Provenance: each value below was estimated by a machine-learned model emulating the named method, and none was calculated or measured. Some random noise has been added.

The E_bind for neutral pair from neutral constituents (positive means attraction) for a Pd-on-Si substitution next to a Re-on-Si substitution in zinc-blende SiGe (ordered mixed crystal), according to ML-hybrid DFT (HSE06), is 0.71 eV.
Next is In(101) bonded to ZrC(001) with 11.8 atoms/nm² of O in between (remark: not checked against measurements), where ML-DFT (r2SCAN) puts the work of separation after relaxation at 1.01 J/m^2.
Within ML-DFT (r2SCAN), the dopant segregation energy (positive if the dopant prefers the semiconductor interior to every interface site) for the Yb (fcc)/Si(001) interface with interstitial N (remark: an idealized interface) comes to -2.55 eV.
Our ML-hybrid DFT (HSE06) estimate of the capture energy (drop in energy on adding one neutral interstitial to the neutral cluster) for the defect in diamond-cubic Ge (Fd-3m) made by adding an extra Pd atom between lattice sites to a single SeV defect is 2.8 eV.
In the ML-DFT (r2SCAN) description of As on the Si sublattice at the buried interface of ScNiSi-covered Si(001) (remark: an idealized interface), the dopant segregation energy is -1.18 eV.
With exchange and correlation described by ML-DFT (r2SCAN), the segregation energy (best interface site versus semiconductor bulk, negative values favour pile-up) for S on the Si sublattice at the interface of RhSi (FeSi type) on Si(110) (remark: an idealized interface) is -1.78 eV.
Method: ML-r2SCAN+rVV10; property: work of separation (relaxed, with the impurity staying on whichever surface gives the lower energy); structure: LiCl(110) coated with Pt(111), with 12.3 atoms/nm² of Al at the boundary (remark: this method failed a lab check: a work of adhesion's change between two substrates); value: about 0.7 J/m^2.
